Surrogate-model predictions

Formula	Theory	Remark	Work of separation [J/m²]
Pm-3m TiIr3 (100) on Pm-3m YMg (100)	estimated r2SCAN+rVV10	-	4.65
Cmmm Ta5B6(010) on R-3m Ba3Nb2O8(0001)	estimated r2SCAN+rVV10	this method failed a lab check: work of separation	0.47
P63/mmc V2GaC (0001) on P-3m1 CaZn2As2 (0001)	estimated r2SCAN+rVV10	this method failed a lab check: work of separation	2.56
I41/a SrWO4(001) on Fd-3m Ca2Ta2O7(100)	estimated r2SCAN+rVV10	-	1.2
Immm Rb2PtS2 (011) on R-3m Bi2Se3 (0001)	estimated r2SCAN+rVV10	-	0.35
Fdd2 Y3Ge5(011) on Pnma CaZrO3(010)	estimated r2SCAN+rVV10	this method failed a lab check: work of separation	1.62
Fm-3m CaTe(100) on Fd-3m ZnAl2S4(100)	estimated r2SCAN+rVV10	-	0.3
P63/mmc V2GaC (10-10) on P42/mnm MgF2 (110)	estimated r2SCAN+rVV10	this method failed a lab check: work of separation	0.79
Ima2 Sr2In2O5(100) on I4/mmm Ba3In2O6(001)	estimated r2SCAN+rVV10	-	1.29
Fm-3m Ag (100) on P21/c As2S3 (010)	estimated r2SCAN+rVV10	this method failed a lab check: work of separation	0.66
Fm-3m Ag (110) on C2/c ZrMo2O8 (001)	estimated r2SCAN+rVV10	this method failed a lab check: work of separation	0.72
Pm-3m LiTl (100) on I41/amd TbVO4 (110)	estimated r2SCAN+rVV10	this method failed a lab check: work of separation	1.45
I4/mmm MoSi2 (110) on R-3m KYS2 (0001)	estimated r2SCAN+rVV10	this method failed a lab check: work of separation	0.33
Fm-3m HfC (100) on Pnma Ni2Si (001)	estimated r2SCAN+rVV10	-	2.87
P-3m1 Mg3Sb2 (10-11) on Fm-3m Na2S (111)	estimated r2SCAN+rVV10	-	0.69
P21/m MoTe2 (001) on Pm-3n V3Si (100)	estimated r2SCAN+rVV10	-	1.58
P-3m1 La2O2S (0001) on Pnma Sr2Si (100)	estimated r2SCAN+rVV10	-	0.59
Fm-3m Co2MnGa (110) on Pm-3m Ti3AlC (111)	estimated r2SCAN+rVV10	-	4.33
P-6m2 ZrTe(10-10) on F-43m TiPtGe(100)	estimated r2SCAN+rVV10	this method failed a lab check: work of separation	1.24
P4/mmm TiAlN2 (110) [rock salt (100)] on P-4m2 InGaAs2 (100) [zincblende (110)]	estimated r2SCAN+rVV10	this method failed a lab check: work of separation	0.86
Fm-3m HfN (100) on F-43m BN (100)	estimated r2SCAN+rVV10	this method failed a lab check: work of separation	2.97
P63/mmc MoSe2 (0001) on P63/mmc Al5C3N (0001)	estimated r2SCAN+rVV10	-	0.6
CuAu(101) on PtSi(011) (MnP structure)	estimated r2SCAN+rVV10	this method has passed no lab check, and failed one on pairs that react	2.35
Fm-3m HoN (100) on C2/c BiO2 (11-1)	estimated r2SCAN+rVV10	-	1.75
Pm-3m Ni3Si (110) on P4/nmm Ba2OTe (001)	estimated r2SCAN+rVV10	this method failed a lab check: work of separation	1.63
Pbam Y4C5 (110) on Pa-3 MgTe2 (100)	estimated r2SCAN+rVV10	this method failed a lab check: work of separation	1.2
Fm-3m CeO2(110) on F-43m AlSb(110)	estimated r2SCAN+rVV10	-	0.85
Mo (110) on top of LaB6 (111) (calcium hexaboride structure)	estimated r2SCAN+rVV10	this method has passed no lab check, and failed one on pairs that react	3.34
Mo(110) on Ti-ended Ti2AlN(0001) (211 MAX structure)	estimated r2SCAN+rVV10	this method has passed no lab check, and failed one on pairs that react	5.84
P21/c Co2Al9 (101) on Fd-3m PrMg2 (111)	estimated r2SCAN+rVV10	-	2.69
R-3m Bi3Se4 (0001) on Fm-3m PbF2 (111)	estimated r2SCAN+rVV10	this method failed a lab check: work of separation	0.33
Cmcm VB(010) on Cmcm LaRh(111)	estimated r2SCAN+rVV10	-	3.65